Nd9Ta4Ga2Pd9 (space group P4/mmm) / ML-r2SCAN meta-GGA (remark: 4f levels left out) / predicted bandgap 0.0 eV
MoAu5P4 (space group R3m) / ML-r²SCAN+rVV10 / predicted bandgap 0.0 eV
Sr7HgO8 (space group P-4b2) / ML-r2SCAN meta-GGA / predicted bandgap 1.5 eV
LiZnSiO2(BO3) (space group I4) / ML-r2SCAN meta-GGA / predicted bandgap 4.4 eV
Ag8In2Ga (space group C2/m) / ML-r2SCAN meta-GGA / predicted bandgap 0.0 eV
LuNi3O9 (space group P2_1/m) / ML-r2SCAN meta-GGA / predicted bandgap 0.0 eV
LiHfS2 (space group P63/mmc) / ML-r²SCANh / predicted bandgap 0.0 eV
PdAu9 (space group P-1) / ML-r2SCAN meta-GGA / predicted bandgap 0.0 eV
PuCoAl (space group P-62m) / ML-r2SCAN meta-GGA / predicted bandgap 0.0 eV
BiYbSe3 (space group Pnma) / ML-r²SCAN+rVV10 / predicted bandgap 0.0 eV
La4Hf2In3Fe12Sn9 (space group P-4m2) / ML-r2SCAN meta-GGA / predicted bandgap 0.0 eV
Ca3Eu3PtMg22 (space group R3m) / ML-r2SCAN meta-GGA / predicted bandgap 0.0 eV